Estimated by a model fitted to DFT

estimated r2SCAN run on Ga2O3 in C2/m, Mn migration by the interstitial mechanism, β-phase, charge 0 finished: migration barrier = 0.09 eV
ML-estimated HSE06 run on 4H-silicon carbide in P6_3mc, B_C–Na_Si center finished: binding energy (positive if they attract) (Fermi level at the conduction band's bottom) = -1.52 eV
ML-estimated HSE06 run on cubic diamond (carbon), Au_C–Be_i center (remark: shallow levels aren't counted) finished: transition level below conduction band (0/-1) = 2.65 eV
ML-estimated HSE06 run on tetragonal strontium titanate, B_Sr–V_Sr center (remark: shallow levels aren't counted) finished: transition level above valence band (+1/-1) = 0.63 eV